Rough figures, taken from calculations and perturbed at random

We ran approximate HSE06 on the 1NN complex of one C atom in place of a host O atom with Ge at a site normally held by Zr in monoclinic ZrO2 (remark: the host may rearrange around C_O–Ge_Zr(+6); C_O–Ge_Zr(+6) may not be converged; C_O(+6) may not be converged) and found that its binding energy (positive if they attract) (C_O(+6) + Ge_Zr(0) → C_O–Ge_Zr(+6)) is 1 eV. We ran approximate HSE06 on Lu at a site normally held by Hf paired with W at a site normally held by Hf at nearest-neighbour distance in monoclinic HfO2 in P21/c and found that its (0/-1) level measured from the valence band maximum is 3.54 eV. We ran approximate HSE06 on a single S vacancy next to Al at a site normally held by Zn in zinc-blende ZnS in F-43m and found that its binding energy (positive if they attract) (Al_Zn(+1) + v_S(+2) → Al_Zn–v_S(+3)) is -1.4 eV. We ran approximate HSE06 on C on O's site next to Sc on Hf's site in HfZrO4 in Pc (an ordered alloy) and found that its binding energy (positive if they attract) (C_O(0) + Sc_Hf(-1) → C_O–Sc_Hf(-1)) is 0.04 eV. When a nearest-neighbor pair of a vacant Al site and C replacing a N atom in wurtzite AlN is calculated with approximate HSE06 (remark: C_N–v_Al can rearrange into a lower defect; v_Al can rearrange into a lower defect), the pair binding energy (C_N(-1) + v_Al(-1) → C_N–v_Al(-2)) is 0.57 eV. When a vacancy of O next to interstitial H in bromellite (BeO) is calculated with approximate HSE06, the energy gain upon v_O(+2) + H_i(+1) → v_O–H_i(+3) is -1.49 eV. When C at an interstitial site directly beside an interstitial H atom in silicon is calculated with approximate HSE06, the binding energy for all-neutral constituents is 2.99 eV. When S_N with a neighbouring V_N in charge state +2 in BN (zinc-blende) is calculated with approximate r2SCAN, the migration barrier (in all three dimensions) is 7.62 eV. When the first-neighbour pair formed by one P atom in place of a host In atom and the S_P substitutional defect in zinc-blende InP is calculated with approximate HSE06 (remark: at or just beyond a band edge in HSE06), the transition level above valence band (+2/+1) is -0.59 eV. When a nearest-neighbor pair of carbon substituting for silicon and substitutional boron on the silicon sublattice in α-quartz SiO2 is calculated with approximate HSE06, the reaction energy gain for B_Si(0) + C_Si(0) → B_Si–C_Si(0) is 0.83 eV. We ran approximate HSE06 on a complex of As occupying one Si site and a vacancy left by a missing C atom at nearest-neighbour separation in 4H-SiC and found that its charge-neutral pair binding energy is 2.17 eV. We ran approximate HSE06 on Al in place of one Sn atom next to N replacing an O atom in rutile SnO2 in P42/mnm (remark: the host may rearrange around Al_Sn–N_O(0)) and found that its binding energy for all-neutral constituents is 1.16 eV. We ran approximate HSE06 on F substituting for O immediately neighbouring one O atom in place of a host N atom in orthorhombic Si2N2O and found that its transition level for +2/0 relative to the VBM is 2.53 eV. We ran approximate HSE06 on a nearest-neighbor pair of a V_O vacancy and Li substituting for Zn in B4 ZnO (remark: Li_Zn probably holds its hole too weakly here) and found that its complex binding energy, Li_Zn(-1) + v_O(+2) → Li_Zn–v_O(+1) is 1.24 eV. We ran approximate HSE06 on arsenic at a nitrogen site paired with substitutional indium on the gallium sublattice in wurtzite GaN in P63mc and found that its equilibrium binding energy at the valence band's top is -0.51 eV. When a vacancy of O next to a vacancy of O in hafnon (HfSiO4) is calculated with approximate HSE06, the binding energy (positive if they attract) (v_O(+2) + v_O(+2) → v_O–v_O(+4)) is 1.32 eV. When Mn migration by the interstitial mechanism in Sc2O3 in Ia-3 (bixbyite, charge +3, unpaired electrons: 4) is calculated with approximate r2SCAN, the rate-limiting migration barrier (in all three dimensions) is 0.88 eV. We ran approximate r²SCAN on diffusion of interstitial vanadium in rhombohedral LaAlO₃ in R3̄c (charge state +2, unpaired electrons: 3) and found that its [1 2 1̄] migration barrier is 0.53 eV. When the nearest-neighbour configuration of Hf on the Al sublattice and a vacant Al site in α-Al2O3 in R-3c is calculated with approximate HSE06, the +1/0 charge-state transition energy above the VBM is 1.24 eV. When a vacancy on the C site in diamond (C) is calculated with approximate HSE06, the transition level for 0/-1 relative to the VBM is 2.29 eV. We ran approximate HSE06 on the Ca_Y-V_Y pair in cubic Y2O3 (remark: Ca_Y–v_Y(-4) may not be converged) and found that its binding energy of the -4 complex is -1.15 eV. When Pt migration by the interstitial mechanism in TiO2 in P42/mnm (rutile, charge +2) is calculated with approximate HSE06, the migration barrier (along [0 0 1]) is 0.93 eV. We ran approximate HSE06 on a nearest-neighbor pair of zirconium replacing a gallium atom and lithium on the gallium site in β-Ga2O3 and found that its binding energy (Fermi level at the conduction band's bottom) is 1.39 eV. We ran approximate HSE06 on a titanium atom occupying a magnesium site next to a missing magnesium atom in rock-salt MgO and found that its transition level above valence band (-1/-2) is 5.79 eV.